Estimates, from a fitted model

# ML-estimated volume per atom [Å³/atom]; ML-estimated Hill shear modulus [GPa]; ML-estimated melting point [K]
HgSbTe2Cl: 30.3 12.0 688
Cu0.32Sn0.02Bi1.98Se3: 27.9 16.7 937
Zr17H17O2: 12.28 50 1501
Er3GaN: 20.4 70 2021
Ti5O8: 10.57 80 2053
In2Cr6H16C4N4O15: 10.44 22.1 910
Sr3Bi(IO4)3: 16.75 24.4 1241
SBa2: 42.6 9.5 1460
Nd2P2BO: 18.79 50 1863
Tl(FeSe)2: 20.9 17.1 1059
CdPH5Tl2O4 [Pmn21]: 14.06 10.0 599
CsNa2HoP2O8: 14.23 33.4 1514
MnO8W3Zn [P63mc]: 11.31 66 1653
Cs2SnCdTe4: 39.5 8.4 989
Fe5P4H6S20: 19.02 14.3 795
Ca2CoC2O7: 11.34 36.9 1358